Surrogate-model predictions

With surrogate r²SCAN+rVV10, we obtain for a film of tetragonal MnPt (001) on orthorhombic NbB (010) a work of separation W_sep of 4.28 J/m2.